Provenance: each value below was estimated by a machine-learned model emulating the named method, and none was calculated or measured. Some random noise has been added.

Applied to the vacancy-dopant cluster In2As2V in Si, ML-predicted HSE06 gives the total binding energy (energy released on assembling the neutral cluster from isolated neutral defects) as 6.5 eV.
The entry for the nearest-neighbour configuration of an interstitial S atom and the Cr_Si substitutional defect in SiGe records the ML-predicted HSE06 neutral-state binding energy as 1.7 eV.
System: the Mo(110)/Hf-ended SrHfO3(101) (orthorhombic perovskite structure) interface with S at 12.1 atoms per nm² (remark: not checked against measurements); functional: ML-predicted r2SCAN; interfacial work of separation (both surfaces relaxed, impurity retained by the one that binds it more strongly): about 0.3 J/m2.
The ML-predicted HSE06 result for the defect-pair binding energy (all species neutral, positive for attraction) of the first-neighbour pair formed by the Se-on-N substitution and an extra Mn atom between lattice sites in Si3N4 is about 0.14 eV.
As for the V5Si3/SiGe(110) heterointerface hosting the F interstitial (remark: an idealized interface), the segregation energy (energy change on moving the dopant from inside the semiconductor to its most stable interface site) with ML-predicted r2SCAN comes out at -0.7 eV.
The ML-predicted HSE06 prediction for the defect-pair binding energy of the Be-on-C substitution and Mo at an interstitial site side by side in C (Fd-3m) (remark: all defects neutral) is about 7.96 eV.
